Surrogate-model predictions for known or invented materials

We ran ML-r²SCAN+rVV10 on a-H55Y25C14N6 (2.214 g/cm3) (remark: a learned potential made the glass) and found that its formation energy relative to the pure elements is -0.73 eV per atom.

We ran ML-r²SCAN+rVV10 on a-SnO2-GeO2-TeO2 (31 mol% GeO2 and 23 mol% TeO2, balance SnO2) (remark: a learned potential made the glass) and found that its formation energy relative to the pure elements is -1.59 eV per atom.

When a-SiO2-Al2O3-Y2O3 (molar ratio 76.5:13:10.5) is calculated with ML-r²SCAN+rVV10 (remark: a learned potential made the glass), the formation energy relative to the pure elements is -3.16 eV per atom.

We ran ML-r²SCAN+rVV10 on a-Te61Ga25Se14 (remark: a learned potential made the glass) and found that its formation energy relative to the pure elements is -0.20 eV per atom.

We ran ML-r²SCAN+rVV10 on a-Te53Ge20Sb18Se9 (remark: a learned potential made the glass) and found that its formation energy relative to the pure elements is 0.01 eV per atom.

We ran ML-r²SCAN+rVV10 on a-SnO2-GeO2-Ga2O3 (molar ratio 42.6:39.1:18.3) (remark: a learned potential made the glass) and found that its formation energy relative to the pure elements is -1.78 eV per atom.

When amorphous Si68Sb32 oxide is calculated with ML-r²SCAN+rVV10 (remark: a learned potential made the glass), the formation energy relative to the pure elements is -2.46 eV per atom.

We ran ML-r²SCAN+rVV10 on amorphous Ta24H28Si40Hf8 at 1.835 g/cm³ (remark: a learned potential made the glass) and found that its formation energy relative to the pure elements is -0.06 eV per atom.

We ran ML-r²SCAN+rVV10 on a-Al2O3-SiO2-La2O3 (molar ratio 44.4:38.7:16.9) (remark: a learned potential made the glass) and found that its formation energy relative to the pure elements is -3.29 eV per atom.

We ran ML-r²SCAN+rVV10 on a-Se42Sb25Zn20In13 (remark: a learned potential made the glass) and found that its formation energy relative to the pure elements is -0.36 eV per atom.

We ran ML-r²SCAN+rVV10 on a-Si0.5Mg0.26Hf0.24O1.22N0.34 (remark: a learned potential made the glass) and found that its formation energy relative to the pure elements is -2.71 eV per atom.

When a-SnO2-ZnO-SiO2 (molar ratio 79:12:9) is calculated with ML-r²SCAN+rVV10 (remark: a learned potential made the glass), the formation energy relative to the pure elements is -1.82 eV per atom.

When a-Al0.41B0.36Si0.23O0.76N0.57 is calculated with ML-r²SCAN+rVV10 (remark: a learned potential made the glass), the formation energy relative to the pure elements is -2.07 eV per atom.

When a-Te49Se47As4 is calculated with ML-r²SCAN+rVV10 (remark: a learned potential made the glass), the formation energy relative to the pure elements is 0.10 eV per atom.

When amorphous In46Si38W10Ga6 oxide is calculated with ML-r²SCAN+rVV10 (remark: a learned potential made the glass), the formation energy relative to the pure elements is -2.31 eV per atom.

When amorphous Ge83Co14P3 oxide is calculated with ML-r²SCAN+rVV10 (remark: a learned potential made the glass), the formation energy relative to the pure elements is -1.75 eV per atom.